Approximate values from a learned model for materials that may not exist.

Sc3Sb2Se (Immm) was studied in ML-r2SCAN meta-GGA, where its room-temperature resistivity equals 23.8 μΩ-cm.
HfW₂ (Fd-3m) was studied in ML-r2SCAN meta-GGA, where its room-temperature resistivity equals 10.5 μΩ-cm.
Within ML-PBEsol + spin-orbit coupling, Co3As4 (C2/m) is found to have a room-temperature resistivity of 32.9 μΩ-cm.
Within ML-DFT (PBEsol), Mn2Ti5N8 (I4/mmm) is found to have a room-temperature resistivity of 53 μΩ-cm.
Within ML-DFT (PBEsol), Ni₈Si₂B₃ (Pmmn) is found to have a room-temperature resistivity of 26.1 μΩ-cm.
Within ML-PBEsol + spin-orbit coupling, HfTi₃Ga₄ (P4/mmm) is found to have a room-temperature resistivity of 20.9 μΩ-cm.
Sr₃Zn₂Si₂ (Immm) was studied in ML-r2SCAN meta-GGA, where its room-temperature resistivity equals 73 μΩ-cm.
Within ML-PBEsol + spin-orbit coupling, La₄AlGa₃Ni₄ (P2/c) is found to have a room-temperature resistivity of 145 μΩ-cm.
MgZn₂Ga₃Ru₅Au₇ (Fmmm) was studied in ML-DFT (PBEsol), where its room-temperature resistivity equals 23.4 μΩ-cm.
La₃Y₂N₆ (I4/mmm) was studied in ML-r2SCAN meta-GGA, where its room-temperature resistivity equals 101 μΩ-cm.
Within ML-r2SCAN meta-GGA, CrCu₇PIr₅N (Pm) is found to have a room-temperature resistivity of 28.3 μΩ-cm.
Within ML-DFT (PBEsol), La₄NdRu₄As₂P₂O₆ (I4/mmm) is found to have a room-temperature resistivity of 35.2 μΩ-cm.
Zn₅CrPt₄ (P2/m) was studied in ML-r2SCAN meta-GGA, where its room-temperature resistivity equals 11.9 μΩ-cm.
Within ML-r2SCAN meta-GGA, HoSc₃B₂ (P6/mmm) is found to have a room-temperature resistivity of 74 μΩ-cm.
Zr₃TlC (Cmcm) was studied in ML-r2SCAN meta-GGA, where its room-temperature resistivity equals 38.9 μΩ-cm.
Fe5Ga2Sb2 (P-3m1) was studied in ML-r2SCAN meta-GGA, where its room-temperature resistivity equals 49 μΩ-cm.